Mg2MoNi9 (R3m) | ML-DFT (r2SCAN) | bulk elastic modulus: 183 GPa
B₂Si₃O₉ (P6₃/m, no. 176) | ML-r2SCAN+D4 | formation enthalpy: -2.86 eV atom⁻¹
C₁₃H₁₀BrN₃ (R3, no. 146) | ML-r2SCAN+rVV10 | formation enthalpy: 0.05 eV atom⁻¹
amorphous silver-germanium-arsenic-sulfur (4 at.% Ag, 11 at.% Ge, 75 at.% As and 10 at.% S) | ML-r2SCAN+rVV10 (remark: a learned potential made the glass) | material density: 4.87 g cm⁻³
Zn₃CrN₄ (Pbca, no. 61) | ML-hybrid DFT (HSE06) | estimated VBM–CBM gap: 2.15 eV
NiPdSi (P4/nmm) | ML-DFT (r2SCAN) | free-carrier plasma frequency: 3.54 eV
LaGa₃Se₄ (Pm3̄n, no. 223) | ML-r2SCAN, quasi-harmonic to first order | mean linear thermal expansion coefficient at 300 K from r2SCAN: 14.8 ppm/°C
BaGa₂Ge₂O₈ (C2/c, no. 15) | ML-DFT (r2SCAN) | average electron effective mass: 0.42 m0
InGa₃Te₄ (P2₁/c, no. 14) | ML-r2SCAN+rVV10 | formation enthalpy: -0.39 eV atom⁻¹
largely disordered Pt₃La/amorphous zirconia, with 2 interfacial O atoms per nm² | ML-DFT (r2SCAN) (remark: a learned potential made the glass) | rigid work of separation: 3.35 J/m2
Hf₃Pd₄Bi₄ (I4̄2m, no. 121) | ML-DFT (r2SCAN) | ε_inf: 21.1
Sr₂Ni₂O₅ (Pbam, no. 55) | ML-r2SCAN+U | free-carrier plasma frequency: 1.84 eV